Neither calculated nor measured, every value below is a machine-learned model's estimate of what the named method would find. Some random noise has been added.

Question: For the N-N pair (N_Ge–N_i) in α-Ge, what is the binding energy (neutral pair from neutral constituents, positive if bound) in ML-HSE06 hybrid DFT? Answer: 1.8 eV.
[ML-r2SCAN meta-GGA] The interfacial segregation energy (energy at the preferred interface site, taking the semiconductor interior as zero) for an extra ruthenium atom between lattice sites located at the SiGe (110)/La (fcc) boundary (remark: an idealized interface) is -1.51 eV.
Next is tetragonal zirconia-structured ZrO2 (001) covered first with oxygen at 12.9 atoms per nm² and then with Pt (111) (remark: not checked against measurements), where ML-r2SCAN meta-GGA puts the relaxed work of separation at 0.1 J m⁻².
According to ML-r2SCAN meta-GGA, the relaxed work of separation (cost per unit area of detaching the film, with the impurity on the more favourable face) for PbF2 (111) coated with Pd (001), with boron at 0.92 monolayer coverage at the boundary (remark: not checked against measurements) equals about 0.3 J m⁻².
In the case of Al on B's site next to Si on N's site in h-BN (P63/mmc), the binding energy of the complex (positive = bound) for neutral defects from ML-HSE06 hybrid DFT is 0.7 eV.
Density functional theory with ML-HSE06 hybrid DFT puts the association energy (isolated defects minus complex) for neutral defects for Fe substituting for Si complexed with Sr substituting for Ge in zinc-blende Si0.5Ge0.5 (F-43m, an ordered alloy) at 1.90 eV.
Question: For the Cl$_\text{i}$–Cu$_\text{i}$ complex in cubic Y$_2$O$_3$, what is the complex binding energy (neutral pair from neutral constituents, > 0 is attractive) in ML-HSE06 hybrid DFT? Answer: about 4.16 eV.
Within the ML-r2SCAN+rVV10 approximation, the work of separation (relaxed separated slabs minus the joined interface, per unit area, with the impurity on its preferred side) for the In (101)/LaGaO3 (120) boundary decorated with 8.8 atoms of carbon per square nanometre (remark: this method failed a lab check: a work of adhesion's change between two substrates) takes the value 0.7 J m⁻².
For the dopant segregation energy for beryllium on the Si sublattice at the interface that Si (110) forms with Y (remark: an idealized interface), the ML-r2SCAN meta-GGA value is -2.1 eV.
Note that the ML-HSE06 hybrid DFT attachment energy (one extra neutral interstitial joining a neutral cluster, positive if bound) for the complex formed when sodium at an interstitial site joins a vacancy decorated with one P on adjacent substitutional sites in diamond-cubic Ge (Fd-3m) is 1.8 eV.
The impurity-modified work of separation for a layer of Ru (0001) on a substrate of ε-TaN-structured TaN (11-20) with 0.41 ML of silicon sandwiched between them (remark: not checked against measurements), according to ML-r2SCAN meta-GGA, is about 1.5 J m⁻².
Note that the ML-HSE06 hybrid DFT binding energy Eb (neutral defects, energy released on pairing) for the Bi_{O}-F_{O} associate in tetragonal SrTiO3 (I4/mcm) is 2.0 eV.
If you need the binding energy (drop in energy from two distant neutral defects to one neutral pair) for the first-neighbour pair formed by calcium on the W sublattice and silicon occupying one S site in ML WS2, ML-HSE06 hybrid DFT gives 0.8 eV.
Question: For one niobium atom in an interstitial position sitting between the IrSi film and the Si (110) surface (remark: an idealized interface), what is the energy of segregation (dopant at the optimal interface site minus dopant in the semiconductor) in ML-r2SCAN meta-GGA? Answer: -1.4 eV.
[ML-r2SCAN meta-GGA] The relaxed work of separation for a film of In (101) on ZnO (11-20) with a sheet density of 6.9e14 sulfur atoms per cm² at the interface (remark: not checked against measurements) is about 0.95 J m⁻².
Evaluating the relaxed work of separation (impurity left on the energetically preferred surface) for the Sr (001)/LaScO3 (100) interface with a sheet density of 2.9e14 fluorine atoms per cm² (remark: not checked against measurements) with ML-r2SCAN meta-GGA gives 1.0 J m⁻².
For the Auᵢ-Ca_Zn complex in monoclinic indium gallium zinc oxide (P2/m, alloy with ordered site occupancy), the pair binding energy (isolated defects minus complex) for neutral defects expected from ML-HSE06 hybrid DFT is -0.5 eV.
Question: For substitutional nitrogen on the Si site at the interface of ZrGe2 on Si (001) (remark: an idealized interface), what is the segregation energy (dopant energy at the best interface site minus that inside the semiconductor) in ML-r2SCAN meta-GGA? Answer: -1.7 eV.
